Estimated by a model fitted to DFT

## 2H-WSe2 (space group P6_3/mmc), Si_W–Al_W pair
ML-HSE06 results
association energy (> 0 is attractive) for (Al_W-Si_W)³⁻ from Al_W²⁻ + Si_W⁻: -0.23 eV

## wurtzite AlN (space group P63mc), Zn on Al's site next to interstitial Na
ML-estimated HSE06 results
association energy (> 0 is attractive) for neutral defects: 5.56 eV

## diamond cubic Si (space group Fd-3m), Ag on Si's site next to Al on Si's site
ML-estimated HSE06 results
association energy (> 0 is attractive) for neutral defects: 1.37 eV

## GaAs, F_i–Cl_As pair
surrogate HSE06 results
association energy (> 0 is attractive) for neutral defects: 1.74 eV

## 4H-SiC, N_i–Cl_C pair
estimated HSE06 results
association energy (> 0 is attractive) for neutral defects: 2.24 eV

## alpha-Al2O3, Li_i–F_i pair
estimated HSE06 results
association energy (> 0 is attractive) for (F_i-Li_i)²⁻ from F_i⁻ + Li_i⁻: 0.22 eV

## α-quartz GeO2, H_i–Cu_Ge pair
surrogate HSE06 results
association energy (> 0 is attractive) for (Cu_Ge-H_i)⁰ from Cu_Ge⁻ + H_i⁺: 1.84 eV

## monoclinic ZrO2 (space group P21/c), Ga on Zr's site next to interstitial O
ML-predicted HSE06 results
association energy (> 0 is attractive) for neutral defects: 1.12 eV

## AlAs, S_As–Be_Al pair
estimated HSE06 results
association energy (> 0 is attractive) for Fermi energy at the valence band edge: 0.62 eV

## InGaZnO4 (space group P2/m), H_i–Zr_In pair, ordered alloy phase
ML-predicted HSE06 results
association energy (> 0 is attractive) for (Zr_In-H_i)²⁺ from Zr_In⁺ + H_i⁺: -0.15 eV

## InP, O_P–B_In pair
ML-predicted HSE06 results
association energy (> 0 is attractive) for neutral defects: 0.36 eV

## ZnO, In_Zn–Ga_O pair
estimated HSE06 results
association energy (> 0 is attractive) for (Ga_O-In_Zn)⁴⁺ from Ga_O³⁺ + In_Zn⁺: -1.26 eV

## HfZrO4 (space group Pc), V_Zr–Sc_Hf pair, ordered alloy phase
ML-estimated HSE06 results
association energy (> 0 is attractive) for neutral defects: 0.74 eV

## CuAu-type InGaAs2, Zn_In–Te_As pair, ordered alloy phase
ML-HSE06 results
association energy (> 0 is attractive) for (Te_As-Zn_In)⁰ from Te_As⁺ + Zn_In⁻: 0.43 eV

## h-BN (space group P63/mmc), interstitial Be next to interstitial Li
ML-estimated HSE06 results
association energy (> 0 is attractive) for (Be_i-Li_i)⁰ from Be_i⁰ + Li_i⁰: 0.98 eV

## beta-Si3N4, Zn_Si–Ca_Si pair
ML-estimated HSE06 results
association energy (> 0 is attractive) for (Ca_Si-Zn_Si)⁻ from Ca_Si⁰ + Zn_Si⁻: 0.94 eV

## diamond-cubic Ge (space group Fd-3m), S on Ge's site next to interstitial O
ML-estimated HSE06 results
association energy (> 0 is attractive) for (S_Ge-O_i)²⁺ from S_Ge²⁺ + O_i⁰: 0.46 eV

## polar orthorhombic HfO2 (space group Pca2_1), Si_Hf–As_Hf pair
ML-predicted HSE06 results
association energy (> 0 is attractive) for neutral defects: 0.56 eV

## CdTe, Si_Cd–Li_Cd pair
ML-predicted HSE06 results
association energy (> 0 is attractive) for (Li_Cd-Si_Cd)⁺ from Li_Cd⁻ + Si_Cd²⁺: 0.61 eV

## alpha-quartz SiO2, Hf_Si–As_Si pair
ML-estimated HSE06 results
association energy (> 0 is attractive) for neutral defects: 0.35 eV

## tetragonal SnO, Li_i–K_Sn pair
ML-HSE06 results
association energy (> 0 is attractive) for (K_Sn-Li_i)⁰ from K_Sn⁻ + Li_i⁺: 0.37 eV

## cuprite Cu2O, Si_Cu–Mg_Cu pair
ML-HSE06 results
association energy (> 0 is attractive) for Fermi energy at the valence band edge: -0.23 eV

## rutile TiO2 (space group P42/mnm), Li on Ti's site next to Lu on Ti's site
ML-HSE06 results
association energy (> 0 is attractive) for (Li_Ti-Lu_Ti)⁰ from Li_Ti⁻ + Lu_Ti⁺: 0.69 eV

## cassiterite (SnO2), Sb_Sn–C_O pair
ML-predicted HSE06 results
association energy (> 0 is attractive) for Fermi energy at the conduction band edge: 0.91 eV